# Properties predicted by machine learning for materials that may not exist (not calculations)

[ML-DFT (r2SCAN)] Ag3Nb20S25 in P-6, no. 174, (12-30) face: surface energy = 1.08 J/m2